These calculated values have been blurred a little, so none is exact.

In this work, the (0/+1) CTL above the VBM for a N-on-O substitution in α-quartz GeO₂ at the approximate DFT (r2SCAN) level is 0.93 eV.
Next is a missing O atom complexed with a N-on-O substitution in A-type La₂O₃ (remark: a level of N_O–v_O may be missing), where approximate hybrid DFT (HSE06) puts the (+2/+4) CTL below the CBM at 3.91 eV.
The approximate hybrid DFT (HSE06) E(impurity in Ge) − E(impurity in Si) for the Ge/Si(110) heterojunction with Te on an interfacial Ge or Si site (at a coverage of 1.59 × 10¹⁴ atoms cm⁻²) is -0.31 eV.
The (-3/-1) CTL below the CBM obtained with approximate hybrid DFT (HSE06) for a missing O atom complexed with a Li-on-Be substitution in wurtzite BeO (remark: Li_Be–v_O(-3) is lower with its parts further apart) is about 0.57 eV.
The predicted (+1/+2) CTL above the VBM for a N-on-O substitution complexed with a Lu-on-Hf substitution in monoclinic HfO₂ (P2₁/c, #14) (remark: the host may rearrange around Lu_Hf–N_O(+2); the host may rearrange around Lu_Hf–N_O(+1)), using approximate PBE0, is about 2.11 eV.
In this work, the partitioning energy (bulk In₀.₂₅Ga₀.₇₅N minus bulk GaN) for substitutional Mg on the Ga or In site at the In₀.₂₅Ga₀.₇₅N/GaN(0001) heterointerface (at a coverage of 2.85 × 10¹⁴ atoms cm⁻²) at the approximate DFT (r2SCAN) level is 0.0 eV.
Our approximate r2SCAN+rVV10 with HSE06 band edges estimate of the valence-band offset (film minus the substrate) for the GaAs(100)/tetragonal PbTiO₃(100) interface is about 1.8 eV.
The approximate DFT (r2SCAN) energy at the Al site in bulk Al₀.₂₅Ga₀.₇₅As relative to the main interface site for substitutional Be on the Al or Ga site at the Al₀.₂₅Ga₀.₇₅As/GaAs(001) heterointerface (at a coverage of 1.56 × 10¹⁴ atoms cm⁻²) is 0.0 eV.
The table lists the approximate r2SCAN with HSE06 band edges Schottky barrier Φ_n for VPd3 on BP(001) (remark: this method failed its lab check) as 1.72 eV.
With the approximate hybrid DFT (HSE06) functional, the (-1/0) CTL above the VBM for a Zn-on-In substitution complexed with P on the In site in ZB InP works out to 1.12 eV.
The ΔE_m for 3D migration that approximate DFT (r2SCAN) assigns to vanadium migration by the vacancy mechanism in CoSi2 (Fm-3m, fluorite-type, on Co's site, paired with a vacancy of Co) (remark: The search reached its limit of time before it had tried every likely hop, so a lower path is likelier than usual) is 2.4 eV.
Modelling R3c LiNbO3(11-20) on C2/m Zn2V2O7(111) with approximate r2SCAN+rVV10 with HSE06 band edges, one finds that the conduction-band offset (film minus the substrate) is about 1.0 eV.
The complex binding energy (positive = bound) for (C_Al–V_Al)′′′′ from C_Al′ + V_Al′′′ for a missing Al atom complexed with a C-on-Al substitution in sapphire (Al₂O₃) (remark: C_Al–v_Al(-4) may not be converged; v_Al can rearrange into a lower defect), according to approximate DFT (r2SCAN), is -0.1 eV.
